{"compound": "BiCuS2", "space_group": "Pmma", "system": "neutral vacant Cu site (Va_Cu), Cu-rich", "method": "ML-DFT (r2SCAN)", "formation enthalpy [eV]": 0.29}
{"compound": "La in Ti at 450 K", "method": "ML-DFT (r2SCAN)", "Gibbs energy of GB segregation [eV]": -0.47}
{"compound": "Fe4MgNiO8", "space_group": "C2/m", "method": "ML-r²SCAN+U", "remark": "without LO-TO splitting", "highest Γ-point phonon frequency [cm⁻¹]": 693}
{"compound": "BaMoO4", "space_group": "I41/a", "system": "N replacing O (N_O)", "method": "ML-r²SCAN with HSE06 band edges", "remark": "further charges may be stable", "(0/-1) thermodynamic transition level above the valence band edge [eV]": 2.55}
{"compound": "InKTe2", "space_group": "I4/mcm", "system": "neutral vacant Te site (Va_Te), Te-rich", "method": "ML-r²SCAN+rVV10", "formation enthalpy [eV]": 2.25}
{"compound": "Cu2LiSe3", "space_group": "C2/m", "method": "ML-DFT (r2SCAN)", "free-carrier plasma frequency [eV]": 3.07}
{"compound": "Li3Nb(001) surface", "space_group": "P4/nmm", "method": "ML-DFT (r2SCAN)", "surface energy γ [J m-2]": 0.46}
{"compound": "AlGaP (81.25% Al)/GaAsSb (18.75% Sb) heterojunction on a (110) GaP substrate", "method": "ML-HSE06 with spin–orbit coupling", "remark": "this method failed a lab check", "band offset VBM(Al0.8125Ga0.1875P) − VBM(GaAs0.8125Sb0.1875) [eV]": -1.58}
{"compound": "Cr5K3Sn", "space_group": "Imma", "method": "ML-DFT (r2SCAN)", "bulk modulus B [GPa]": 21.9}
{"compound": "K2ZnSnTe4", "space_group": "Cc", "method": "ML-r²SCAN+rVV10", "bulk modulus B [GPa]": 18.7}
{"compound": "NiP(10-11) surface", "space_group": "P63/mmc", "method": "ML-DFT (r2SCAN)", "vacuum work function [eV]": 5.06}
{"compound": "amorphous (B2O3)0.7(Al2O3)0.18(Nb2O5)0.12", "method": "ML-r²SCAN with HSE06's shift", "remark": "a learned potential made the glass; this method failed a lab check", "estimated Tauc optical gap [eV]": 4.76}
{"compound": "Cs4Dy3BiS8", "space_group": "R-3m", "system": "S vacancy", "method": "ML-r²SCAN with HSE06 band edges", "remark": "further charges may be stable; 4f levels left out", "(+1/0) thermodynamic transition level above the valence band edge [eV]": 2.19}
{"compound": "GaOs4P4(104) surface", "space_group": "P-4c2", "method": "an ML model of the study of adsorption in HSE06+D4 (starting from r²SCAN's structures)", "energy change on hydrogen adsorption using the HSE06 hybrid functional with Grimme's D4 dispersion [eV]": -0.85}
{"compound": "HfNb2Sn", "space_group": "P63/mmc", "method": "ML-DFT-PBEsol", "formation energy per atom [eV atom⁻¹]": -0.19}
{"compound": "BaTe4Y2(100) surface", "space_group": "Pnma", "method": "ML-DFT (r2SCAN)", "VBM depth below vacuum [eV]": 4.51}